Machine-learning estimates.

CdGa4Sb4S (I-4), (112) surface by ML-r²SCAN+rVV10 -> ionization potential 4.9 eV